Estimates, from a fitted model

Subject: Rb3Yb3As2I9Cl9 ML-estimated photoelectric threshold
Hi, the value is 7.37 electron volts.